Learned estimates of DFT results (not first-principles results)

| compound | space group | method | predicted band gap Eg [eV] |
|---|---|---|---|
| InSc₂Ta | No. 139 | ML-HSE06 | 0.0 |